Machine-learning estimates (not first-principles results).

| crystal | symmetry | method | imaginary part of the dielectric constant due to interband transitions at 5 eV |
|---|---|---|---|
| ZrAuAl6 | P4/mmm | ML-r²SCAN | 7.98 |
| LaYLi2Ti4 | P4mm, tetragonal | ML-r²SCAN+rVV10 | 4.51 |
| Ca2ZnGa3 | Fmmm | ML-r²SCAN | 6.11 |
| La2CoGa8 | P4/mmm, tetragonal | ML-r²SCAN | 7.97 |
| La3MgZr4Ga3Cu4Ni | P-6m2, hexagonal | ML-r²SCAN | 7.93 |
| Sr3Zr2Be3Te2As8 | Fmm2, orthorhombic | ML-r²SCAN | 10.1 |
| CuIn2Au9 | P4/mmm, tetragonal | ML-r²SCAN | 4.64 |
| TaW4Mo3 | Pmmm | ML-r²SCAN | 22.4 |
| LaPd4As2 | Cmmm, orthorhombic | ML-r²SCAN | 6.69 |
| Sc2IrAl8 | P4/mmm | ML-r²SCAN | 10.3 |
| Ca3Rh2Al4 | C2/m, monoclinic | ML-r²SCAN | 4.60 |
| MoPt5 | Cmmm, orthorhombic | ML-r²SCAN | 6.06 |
| Ca8Au2Mo | C2/m, monoclinic | ML-r²SCAN | 3.20 |
| ordered Ti2Ge0.5Sn0.5C | P-6m2, hexagonal | ML-r²SCAN | 13.3 |
| MgRh6Al5 | Immm, orthorhombic | ML-r²SCAN | 5.36 |
| Y2Pd2Ag | Immm | ML-r²SCAN | 6.40 |
| Ta2Mn3Al | Cmmm, orthorhombic | ML-r²SCAN | 11.6 |
| BaRuGeSi | Cmcm, orthorhombic | ML-r²SCAN | 7.39 |
| VSb2Co | P4/mmm | ML-r²SCAN | 11.6 |
| Cu3SeS2 | P-3m1 | ML-r²SCAN | 5.98 |
| Sr2Sc3Al2Ga8Pt3 | P-4m2, tetragonal | ML-r²SCAN | 7.86 |
| V2Ni3Ru | R-3m | ML-r²SCAN | 7.84 |
| Gd2Co2Al | Immm, orthorhombic | ML-r²SCAN | 6.47 |
| PrRhZn | P-62m, hexagonal | ML-r²SCAN | 6.12 |
| ZnGa2Al2 | Ibam, orthorhombic | ML-r²SCAN | 2.50 |
| Zr2InN | R-3m, rhombohedral | ML-r²SCAN | 7.77 |
| Zr4InPC2 | P-6m2, hexagonal | ML-r²SCAN | 9.7 |
| Mn8Si9Ni12P3 | P-31m, trigonal | ML-r²SCAN | 9.3 |
| Cu72AuSi23 | P-6m2, hexagonal | ML-r²SCAN | 7.43 |
| TaNbTeO3 | P6/mmm, hexagonal | ML-r²SCAN | 5.38 |
| Sr6PdBi2 | P-62m, hexagonal | ML-r²SCAN+rVV10 | 5.32 |
| LaY7Ag8Pd48 | P63mc, hexagonal | ML-r²SCAN | 6.50 |